Estimates, from a fitted model

# ML-estimated electronic dielectric constant; ML-estimated bulk modulus [gigapascals]; ML-estimated thermal conductivity [W/(m K)]; ML-estimated energy of formation [eV atom⁻¹]; ML-estimated forbidden gap [eV]
PrAl₂F₉ = 1.94, 79, 3.12, -4.1, 10.52
Ba2Sr2Fe12O22 = 4.55, 120, 3.56, -2.1, 2.10
Ge₀.₉₅As₀.₀₅Se = 13.3, 32, 1.45, -0.27, 1.20
SeI₄ = 8.1, 10, 0.62, 0.03, 1.20
TlZnF3 = 3.04, 76, 1.75, -2.3, 5.25
cesium selenide = 3.83, 14, 0.78, -1.3, 3.26
Mg(ClO₃)₂ = 2.49, 21, 2.50, -0.68, 7.81
cubic FeN₂O₄ [No. 227] = 3.57, 37, 3.26, -0.56, 2.31
MgAs₂ = 8.7, 41, 3.98, -0.41, 1.58
HgIn₄SSb₄ = 13.8, 48, 1.62, -0.19, 0.19
EuO₂(SN)₂ = 4.10, 38, 3.21, -1.1, 2.16
PbCl₂.₈F₁.₂ = 3.60, 19, 0.59, -1.1, 3.20
K₂AlCoF₇ = 1.92, 65, 2.43, -3.2, 4.84
platinum difluoride = 3.77, 110, 9.1, -1.2, 2.64
NdO4Sb = 3.91, 140, 4.78, -2.7, 3.99
SnCl4 = 2.90, 8, 1.25, -1.1, 4.64
Bi(RhO₂)₃ = 9.3, 190, 4.99, -1.0, 1.07
BaGePt₆O₁₅Pb₃ = 7.3, 130, 1.85, -1.1, 1.23
Ba₂Mg₂Bi₁₂O₂₂ = 5.4, 57, 1.06, -1.6, 2.82
ZrFeOs₂Cl₁₄ = 4.29, 14, 1.21, -1.1, 1.63
NbZn2Sb3 = 15.4, 62, 3.58, -0.22, 0.48
Cd2Si7O16 = 2.65, 140, 3.55, -2.9, 6.35
Hf₀.₈₈Y₀.₁₂O₁.₉ = 4.36, 190, 2.75, -3.9, 5.65
Pb₁.₈₃Mg₀.₆Nb₁.₄O₆.₃₉ = 5.6, 100, 1.16, -2.3, 3.49